Machine-learning estimates, not calculations

1. tetragonal TaNi₂(110) on a cubic GaSb(110) substrate: estimated r²SCAN+rVV10 (remark: this method failed a lab check: work of separation) work of separation 2.2 J/m²
2. cubic La₂Zr₂O₇(110) on a rhombohedral UO₂F₂(0001) substrate: estimated r²SCAN+rVV10 work of separation 0.4 J/m²
3. tetragonal Ag₂ZnSnS₄(001) on an orthorhombic Bi₂MoO₆(110) substrate: estimated r²SCAN+rVV10 work of separation 0.5 J/m²
4. tetragonal Hf₂Ge(112) on a cubic YPt₂(111) substrate: estimated r²SCAN+rVV10 work of separation 4.3 J/m²
5. tetragonal Ti₂N(210) on a tetragonal TiAl₃(101) substrate: estimated r²SCAN+rVV10 work of separation 3.1 J/m²
6. orthorhombic Nb₂C(100) on an orthorhombic In₄Se₃(100) substrate: estimated r²SCAN+rVV10 (remark: this method failed a lab check: work of separation) work of separation 2.5 J/m²
7. cubic YPd₃(111) on a tetragonal SnF₄(001) substrate: estimated r²SCAN+rVV10 (remark: this method failed a lab check: work of separation) work of separation 1 J/m²
8. tetragonal NbP(001) on a cubic YH₂(111) substrate: estimated r²SCAN+rVV10 work of separation 2.9 J/m²
9. rhombohedral CsGeI₃(112̄0) on a cubic TiPtSn(110) substrate: estimated r²SCAN+rVV10 work of separation 1.2 J/m²
10. hexagonal YSi₂(101̄0) on a cubic SrPd₂(111) substrate: estimated r²SCAN+rVV10 work of separation 2.4 J/m²
11. Pnma BaCO3(001) on Fd-3m Ge(100): estimated r²SCAN+rVV10 work of separation 0.3 J/m²
12. TiSi₂(111) [Fddd] on an orthorhombic OsP₂(010) substrate: estimated r²SCAN+rVV10 (remark: this method failed a lab check: work of separation) work of separation 2.3 J/m²
13. Pm-3m Pd3Sn(110) on P63/mmc Ti3AlC2(0001): estimated r²SCAN+rVV10 work of separation 4.3 J/m²
14. hexagonal Co(101̄0) on a hexagonal BN(0001) substrate: estimated r²SCAN+rVV10 (remark: this method failed a lab check: work of separation) work of separation 0.5 J/m²
15. Al(001) on SnO2(101) (rutile structure): estimated r²SCAN+rVV10 (remark: this method failed a lab check: a work of adhesion's change between two substrates) work of separation 2.8 J/m²
16. hexagonal MoP(0001) on a monoclinic Cu₆Sn₅(110) substrate: estimated r²SCAN+rVV10 work of separation 3.6 J/m²
17. cubic Ti₃AlN(110) on an orthorhombic BaZnF₄(010) substrate: estimated r²SCAN+rVV10 (remark: this method failed a lab check: work of separation) work of separation 1.6 J/m²
18. cubic VIr₃(100) on an orthorhombic Rh₂O₃(100) substrate: estimated r²SCAN+rVV10 (remark: this method failed a lab check: work of separation) work of separation 4.3 J/m²
19. P213 RhSi(110) on Fm-3m KH(100): estimated r²SCAN+rVV10 (remark: this method failed a lab check: work of separation) work of separation 0.8 J/m²
20. cubic Ag₂O(100) on a tetragonal PdS(001) substrate: estimated r²SCAN+rVV10 work of separation 1.9 J/m²
21. cubic Fe₃Al(110) on a cubic ScPt(110) substrate: estimated r²SCAN+rVV10 work of separation 3.2 J/m²
22. cubic NbIr₃(111) on a cubic TmTl(111) substrate: estimated r²SCAN+rVV10 work of separation 3.5 J/m²
23. tetragonal TiGa₃(112) on an orthorhombic LaBO₃(101) substrate: estimated r²SCAN+rVV10 (remark: this method failed a lab check: work of separation) work of separation 1.1 J/m²
24. cubic NbO(100) on a tetragonal Hf₂Si(001) substrate: estimated r²SCAN+rVV10 work of separation 4.1 J/m²